ML-r2SCAN+rVV10 gives Sr-Ti-O glass (cation ratio Sr:Ti = 78:22) (remark: a learned potential made the glass) an E_form of -3.2 eV per atom.
ML-r2SCAN+rVV10 gives Al₂₆.₉Hf₁₃.₂O₄₆.₁N₁₃.₈ glass (remark: a learned potential made the glass) an E_form of -2.9 eV per atom.
ML-r2SCAN+rVV10 predicts that titanium silicon tungsten oxide glass (Ti₀.₄₉Si₀.₃₂W₀.₁₉O₂.₁₉) (remark: a learned potential made the glass) has an E_form of -2.9 eV per atom.
ML-r2SCAN+rVV10 predicts that zirconium hafnium aluminum niobium oxide glass (Zr₀.₃₅Hf₀.₂₆Al₀.₂₅Nb₀.₁₄O₁.₉₄₅) (remark: a learned potential made the glass) has an E_form of -3.4 eV per atom.
ML-r2SCAN+rVV10 gives Si₃₀.₄La₆.₉Zr₁.₂O₃₇.₅N₂₄ glass (remark: a learned potential made the glass) an E_form of -2.3 eV per atom.
ML-r2SCAN+rVV10 gives amorphous Hf68P32 oxide (remark: a learned potential made the glass) an E_form of -3.3 eV per atom.
ML-r2SCAN+rVV10 gives amorphous Si49Mg40Fe11 oxynitride with 45% N (remark: a learned potential made the glass) an E_form of -2.0 eV per atom.
ML-r2SCAN+rVV10 predicts that amorphous C72Si28 at 2.225 g/cm³ (remark: a learned potential made the glass) has an E_form of 0.5 eV per atom.
ML-r2SCAN+rVV10 gives Se-Ge-Te glass (21 at.% Ge and 17 at.% Te, balance Se) (remark: a learned potential made the glass) an E_form of -0.1 eV per atom.
ML-r2SCAN+rVV10 predicts that Hf₂₇.₁Zr₇.₆O₅₆.₈N₈.₅ glass (remark: a learned potential made the glass) has an E_form of -3.4 eV per atom.
ML-r2SCAN+rVV10 predicts that silicon phosphorus boron titanium oxide glass (Si₀.₆₁P₀.₂₅B₀.₀₇Ti₀.₀₇O₂.₀₉) (remark: a learned potential made the glass) has an E_form of -2.8 eV per atom.
ML-r2SCAN+rVV10 predicts that Si₃₆.₆Y₃.₆O₂₂.₁N₃₇.₇ glass (remark: a learned potential made the glass) has an E_form of -1.8 eV per atom.
ML-r2SCAN+rVV10 predicts that zinc tin tungsten oxide glass (Zn₀.₇Sn₀.₁₇W₀.₁₃O₁.₄₃) (remark: a learned potential made the glass) has an E_form of -1.8 eV per atom.
ML-r2SCAN+rVV10 predicts that gallium zinc tungsten oxide glass (Ga₀.₅₆Zn₀.₂₈W₀.₁₆O₁.₆) (remark: a learned potential made the glass) has an E_form of -2.0 eV per atom.
ML-DFT (r2SCAN) predicts that non-crystalline Fe-Co-B-Hf (28 at.% Co, 27 at.% B and 17 at.% Hf, balance Fe) (remark: a learned potential made the glass) has an E_form of -0.2 eV per atom.
ML-DFT (r2SCAN) gives non-crystalline Fe-Zr-B (16 at.% Zr and 15 at.% B, balance Fe) (remark: a learned potential made the glass) an E_form of 0.0 eV per atom.
ML-r2SCAN+rVV10 gives indium silicon oxide glass (In₀.₆₉Si₀.₃₁O₁.₆₅₅) (remark: a learned potential made the glass) an E_form of -2.2 eV per atom.
ML-DFT (r2SCAN) gives amorphous Ni58Al29Si13 (remark: a learned potential made the glass) an E_form of -0.5 eV per atom.
ML-r2SCAN+rVV10 predicts that Ta₂₃.₉Nb₁₀.₃O₂₆.₃N₃₉.₅ glass (remark: a learned potential made the glass) has an E_form of -2.0 eV per atom.
ML-r2SCAN+rVV10 predicts that Ta-Si-N-B glass (18 at.% Si, 17 at.% N and 14 at.% B, balance Ta, 2.620 g/cm3) (remark: a learned potential made the glass) has an E_form of -0.3 eV per atom.
ML-r2SCAN+rVV10 predicts that Se-Zr-Te glass (20 at.% Zr and 8 at.% Te, balance Se) (remark: a learned potential made the glass) has an E_form of -0.6 eV per atom.
ML-r2SCAN+rVV10 gives Te-S-P glass (31 at.% S and 17 at.% P, balance Te) (remark: a learned potential made the glass) an E_form of 0.0 eV per atom.
ML-r2SCAN+rVV10 predicts that S-Ge-Sb-Se glass (28 at.% Ge, 25 at.% Sb and 6 at.% Se, balance S) (remark: a learned potential made the glass) has an E_form of -0.1 eV per atom.
ML-DFT (r2SCAN) predicts that non-crystalline Fe-P-W (16 at.% P and 8 at.% W, balance Fe) (remark: a learned potential made the glass) has an E_form of 0.0 eV per atom.